Output of a DFT surrogate for materials that may not exist:

ML-r2SCAN with HSE06 band edges run on N₃VZn₂ (Cmc2₁), vacancy on the N sublattice (remark: further charges may be stable) finished: transition level below conduction band (+1/0) = 0.58 eV
ML-r2SCAN with HSE06 band edges run on Li₂Te₃Ti (C2/m), F on the Te site (remark: further charges may be stable) finished: transition level below conduction band (+1/0) = 0.20 eV
ML-HSE06 hybrid DFT run on PAu3SN2 (P21/c), Si on N's site (remark: further charges may be stable) finished: transition level below conduction band (+1/0) = 1.28 eV
ML-r2SCAN+rVV10 with HSE06 band edges run on La₁₀Se₁₉ (P4₂/n), F on the Se site (remark: further charges may be stable) finished: transition level below conduction band (+1/0) = 0.07 eV
ML-r2SCAN+rVV10 with HSE06 band edges run on K₃Se₄V (Pnma), W on the vanadium site (remark: further charges may be stable) finished: transition level below conduction band (+1/0) = 0.73 eV
ML-HSE06 hybrid DFT run on Ag₃Ga₂O₄S₉Ta (P4̄3m), Ag interstitial (remark: further charges may be stable) finished: transition level below conduction band (+1/0) = 0.54 eV
ML-r2SCAN with HSE06 band edges run on RaMg3TiN4 (I41/a), Mg on Ra's site (remark: further charges may be stable) finished: transition level below conduction band (+1/0) = 3.20 eV
ML-r2SCAN with HSE06 band edges run on Ag₄Rb₉Si₁₅Y₂ (P1̄), Sb on the Si site (remark: further charges may be stable) finished: transition level below conduction band (+1/0) = 0.43 eV
ML-HSE06 hybrid DFT run on BaFGaO₄Sr₂ (I4/mcm), Si on the Ga site (remark: further charges may be stable) finished: transition level below conduction band (+1/0) = 0.39 eV
ML-r2SCAN+rVV10 with HSE06 band edges run on SrAsSe3 (P21/c), N on Se's site (remark: further charges may be stable) finished: transition level below conduction band (+1/0) = 1.76 eV
ML-HSE06 hybrid DFT run on LiBaAlAs2 (C2/m), Ba vacancy (remark: further charges may be stable) finished: transition level below conduction band (+1/0) = 1.27 eV
ML-HSE06 hybrid DFT run on Hf₃O₈Si (Immm), O interstitial (remark: further charges may be stable) finished: transition level below conduction band (+1/0) = 4.96 eV
ML-r2SCAN with HSE06 band edges run on HfO₅Y₂ (Pnma), Nb on the Hf site (remark: further charges may be stable) finished: transition level below conduction band (+1/0) = 1.74 eV
ML-HSE06 hybrid DFT run on CuLi₃O₃ (P4₂/mnm), vacancy on the O sublattice (remark: further charges may be stable) finished: transition level below conduction band (+1/0) = 1.75 eV
ML-HSE06 hybrid DFT run on CdHgSeTe (R3m), Br on the Te site (remark: further charges may be stable) finished: transition level below conduction band (+1/0) = 0.00 eV
ML-r2SCAN+rVV10 with HSE06 band edges run on As₂BGa (I4̄2d), Si on the Ga site (remark: further charges may be stable) finished: transition level below conduction band (+1/0) = 0.04 eV
ML-r2SCAN with HSE06 band edges run on Mo₃NaO₈Sc (R3m), vacancy on the O sublattice (remark: further charges may be stable) finished: transition level below conduction band (+1/0) = 1.28 eV
ML-HSE06 hybrid DFT run on B₄SiSr₂Zn (Pc), P on the Si site (remark: further charges may be stable) finished: transition level below conduction band (+1/0) = 0.07 eV
ML-r2SCAN with HSE06 band edges run on SrCu2O2 (I41/amd), interstitial H (remark: further charges may be stable) finished: transition level below conduction band (+1/0) = 1.29 eV
ML-r2SCAN+rVV10 with HSE06 band edges run on As₄CdIn₂Si (I4̄2m), H in an interstitial position (remark: further charges may be stable) finished: transition level below conduction band (+1/0) = 0.04 eV
ML-r2SCAN with HSE06 band edges run on Ag₂Al₂S₃Te (C2), antisite Te on the Al sublattice (remark: further charges may be stable) finished: transition level below conduction band (+1/0) = 1.42 eV
ML-DD-RSH-CAM run on CdGeP2 (I-42d), P vacancy (remark: further charges may be stable) finished: transition level below conduction band (+1/0) = 1.19 eV
ML-HSE06 hybrid DFT run on Al₃C₃Sc (P6₃/mmc), Hf on the Sc site (remark: further charges may be stable) finished: transition level below conduction band (+1/0) = 0.01 eV
ML-HSE06 hybrid DFT run on YAl3N4 (Cm), Pr on Y's site (remark: further charges may be stable; 4f levels left out) finished: transition level below conduction band (+1/0) = 3.18 eV
ML-HSE06 hybrid DFT run on germanium dioxide (GeO₂) (Pbcn), F on the O site (remark: further charges may be stable) finished: transition level below conduction band (+1/0) = 0.03 eV
ML-r2SCAN with HSE06 band edges run on CuInMg₂S₄ (I4̄2m), Sn on the In site (remark: further charges may be stable) finished: transition level below conduction band (+1/0) = 0.70 eV
ML-HSE06 hybrid DFT run on Cd3MgTe4 (P-43m), Sm on Cd's site (remark: further charges may be stable; 4f levels left out) finished: transition level below conduction band (+1/0) = 0.01 eV
ML-HSE06 hybrid DFT run on lanthanum(III) molybdate (La₂Mo₃O₁₂) (Pbcn), F on the O site (remark: further charges may be stable) finished: transition level below conduction band (+1/0) = 1.34 eV
ML-DD-RSH-CAM run on BiIrSe (P213), Sb on Se's site (remark: further charges may be stable) finished: transition level below conduction band (+1/0) = 1.00 eV
ML-r2SCAN with HSE06 band edges run on In2O3 (R-3c), Hf on In's site (remark: further charges may be stable) finished: transition level below conduction band (+1/0) = 0.00 eV
ML-r2SCAN+rVV10 with HSE06 band edges run on Pd₃Rb₂S₄ (P6₃/mmc), vacancy on the S sublattice (remark: further charges may be stable) finished: transition level below conduction band (+1/0) = 1.83 eV
ML-HSE06 hybrid DFT run on AuNa₂Sb (Cmcm), Te on the Sb site (remark: further charges may be stable) finished: transition level below conduction band (+1/0) = 0.00 eV